# Approximate values from a learned model for materials that may not exist

[ML-r²SCAN with HSE06 band edges] interface between NiSi2 and F-terminated diamond(110) (remark: this method failed a lab check): electron injection barrier = 1.10 eV
[ML-r²SCAN with HSE06 band edges] interface between VPd3 and AlGaN2(000-1) (remark: this method failed a lab check): electron injection barrier = 2.38 eV
[ML-r²SCAN with HSE06 band edges] interface between Hf2Ga and O-terminated diamond(110) (remark: this method failed a lab check): electron injection barrier = 3.04 eV
[ML-r²SCAN with HSE06 band edges] PtZn on α-Ga2O3(0001) (remark: this method failed a lab check): electron injection barrier = 1.32 eV
[ML-r²SCAN with HSE06 band edges] Ta on 4H-SiC(0001) (remark: this method failed a lab check): electron injection barrier = 0.80 eV
[ML-r²SCAN with HSE06 band edges] interface between Ta5Si3 and AlGaN2(10-10) (remark: this method failed a lab check): electron injection barrier = 1.66 eV
[ML-r²SCAN with HSE06 band edges] interface between Cr3Ga and β-Ga2O3(-201) (remark: this method failed a lab check): electron injection barrier = 0.41 eV
[ML-r²SCAN with HSE06 band edges] interface between Lu5Si3 and diamond(110) (remark: this method failed a lab check): electron injection barrier = 4.25 eV
[ML-r²SCAN with HSE06 band edges] interface between ZrIr3 and GaN(10-10) (remark: this method failed a lab check): electron injection barrier = 1.20 eV
[ML-r²SCAN with HSE06 band edges] interface between YZn and SiGe(110) (remark: this method failed a lab check): electron injection barrier = 0.56 eV
[ML-r²SCAN with HSE06 band edges] interface between ZrW2 and Si(001), with interfacial Sn (remark: this method failed a lab check): electron injection barrier = 0.32 eV
[ML-r²SCAN with HSE06 band edges] interface between ScSe and ZnO(10-10) (remark: this method failed a lab check): electron injection barrier = -0.12 eV
[ML-r²SCAN with HSE06 band edges] interface between Pt3Pb and Si(001), with interfacial As (remark: this method failed a lab check): electron injection barrier = 0.53 eV
[ML-r²SCAN with HSE06 band edges] LaRh2 on Ge(110) (remark: this method failed a lab check): electron injection barrier = 0.58 eV
[ML-r²SCAN with HSE06 band edges] interface between Ti3Ir and InAlAs2(001) (remark: this method failed a lab check): electron injection barrier = 0.51 eV
[ML-r²SCAN with HSE06 band edges] interface between Pt3In and Si(110) (remark: this method failed a lab check): electron injection barrier = 0.68 eV